Every entry in this file is a machine-learned estimate of what the listed functional would return, not a calculated or measured result. Some random noise has been added.

Going by ML-estimated hybrid DFT (HSE06), the binding energy (positive if they attract) (between neutral defects) for the W(Ge)-Co(i) associate in zincblende GeSi (F-43m, alloy with ordered site occupancy) should be 1.85 eV.
The ML-estimated DFT (r2SCAN) number for the work of separation after relaxation of an overlayer of NiAl (110) on ζ-Fe2N-type Mo2C (111) with O impurities at 3.1e14 cm⁻² at the buried interface (remark: not checked against measurements) is 1.7 J m-2.
ML-estimated hybrid DFT (HSE06) binding energy (energy cost of separating the pair) for neutral defects for an interstitial vanadium atom complexed with an interstitial hydrogen atom in zinc-blende CdTe: 2.4 eV.
Q: What is the ML-estimated DFT (r2SCAN) relaxed film-substrate work of separation for an overlayer of Ni (111) on cubic perovskite-type KTaO3 (110) with 3.3e14 atoms/cm² of C at the buried interface (remark: not checked against measurements)? A: 0.6 J m-2.
Q: What is the ML-estimated hybrid DFT (HSE06) complex binding energy (neutral defects, positive means attraction) for the titanium-aluminum pair (Ti_i–Al_Si) in diamond cubic elemental silicon? A: 1.81 eV.
The ML-estimated hybrid DFT (HSE06) prediction for the binding energy (positive if they attract) (between neutral defects) of the tantalum–rhenium complex (Ta_W–Re_W) in 2H-WS₂ (P6₃/mmc) is 0.84 eV.
ML-estimated r2SCAN+rVV10 interfacial work of separation for a layer of Ga (010) on a substrate of Ta-terminated TaN (10-11) (tungsten carbide type) with 8.2 B atoms per square nanometre sandwiched between them (remark: this method has passed no lab check, and failed one on pairs that react): about 2.90 J m-2.
Q: What is the ML-estimated DFT (r2SCAN) work of adhesion (energy per area to part the interface into relaxed surfaces, leaving the impurity where the energy is lower) for the Be (0001)/Nb-terminated aluminium diboride-type NbB2 (0001) interface with an amount of S equivalent to 0.38 ML (remark: not checked against measurements)? A: about 0.3 J m-2.
The ML-estimated DFT (r2SCAN) prediction for the interface segregation energy (referenced to the dopant inside the semiconductor, negative if the best interface site attracts it) of substitutional As placed at the Lu3Si5-on-Si (111) interface (remark: an idealized interface) is about -0.6 eV.
According to ML-estimated DFT (r2SCAN), the segregation energy per atom (most stable interface position minus a position inside the semiconductor) for the Sb/SiGe (110) heterointerface hosting one Ti atom in an interstitial position (remark: an idealized interface) equals about -0.8 eV.
